Estimated by a model fitted to DFT

crystal  method  remark  work of separation [J/m²]
hexagonal MoSe$_2$(0001) with a rhombohedral Sr$_2$NBr(10$\bar{1}$4) overlayer  ML-estimated r2SCAN+rVV10  -  0.48
hexagonal Ho(10$\bar{1}$1) with a cubic FeRh(110) overlayer  ML-estimated r2SCAN+rVV10  -  3.27
fcc Au(110) with a hexagonal VP(10$\bar{1}$0) overlayer  ML-estimated r2SCAN+rVV10  -  2.13
orthorhombic TiGe$_2$(010) with a hcp Tl(0001) overlayer  ML-estimated r2SCAN+rVV10  -  1.07
zinc-blende BeTe(111)B with a hexagonal MgB$_2$(0001) overlayer  ML-estimated r2SCAN+rVV10  this method failed a lab check: work of separation  1.49
B2 TbMg(100) with a tetragonal MoO$_2$(001) overlayer  ML-estimated r2SCAN+rVV10  -  3.82
tetragonal TmOI(001) with a cubic Ba$_3$SnO(100) overlayer  ML-estimated r2SCAN+rVV10  this method failed a lab check: work of separation  0.91
tetragonal Nb$_3$B$_2$(111) with an orthorhombic PdGe(101) overlayer  ML-estimated r2SCAN+rVV10  -  3.47
CuAu(101) in contact with Ta$_2$O$_5$(111) (B-type pentoxide type)  ML-estimated r2SCAN+rVV10  this method failed a lab check: a work of adhesion's change between two substrates  0.68
Im-3m Na(110) on P63/mmc Hf2S(10-12)  ML-estimated r2SCAN+rVV10  -  1.17
triclinic HfZrO$_4$(101) [baddeleyite (-101)] with a fcc Pt(100) overlayer  ML-estimated r2SCAN+rVV10  this method failed a lab check: work of separation  1.55
I-42m Cu2CdSnS4(001) on Pm-3m BaSnO3(100)  ML-estimated r2SCAN+rVV10  -  0.79
cubic CaF$_2$(111) with a rhombohedral RbLuO$_2$(0001) overlayer  ML-estimated r2SCAN+rVV10  -  0.23
hexagonal SrAgP(10$\bar{1}$2) with a B2 VTc(111) overlayer  ML-estimated r2SCAN+rVV10  this method failed a lab check: work of separation  2.41
orthorhombic YCuS$_2$(001) with a fcc Cu(111) overlayer  ML-estimated r2SCAN+rVV10  this method failed a lab check: work of separation  0.87
R-3 BiI3(01-12) on P-3m1 La2O2S(01-11)  ML-estimated r2SCAN+rVV10  -  0.49
cubic Rb$_2$O(111) with a GaSe(0001) [P6$_3$/mmc] overlayer  ML-estimated r2SCAN+rVV10  -  0.3
cubic InP(100) with a B2 ErMg(100) overlayer  ML-estimated r2SCAN+rVV10  this method failed a lab check: work of separation  3.13
P4/nmm HfSiS(001) on Pm-3m SrMg(100)  ML-estimated r2SCAN+rVV10  -  1.1
cubic BAs(100) with a rock-salt TmN(100) overlayer  ML-estimated r2SCAN+rVV10  -  2.51
Pnma TiB(101) on Fm-3m HgPo(100)  ML-estimated r2SCAN+rVV10  -  3.02
monoclinic MoO$_2$(010) with a tetragonal FePt(001) overlayer  ML-estimated r2SCAN+rVV10  -  2.47
chalcopyrite CuAlTe$_2$(103) with a face-centered cubic Ag(100) overlayer  ML-estimated r2SCAN+rVV10  this method failed a lab check: work of separation  1.07
cubic CdS(110) with an orthorhombic LaRh(010) overlayer  ML-estimated r2SCAN+rVV10  this method failed a lab check: work of separation  1.33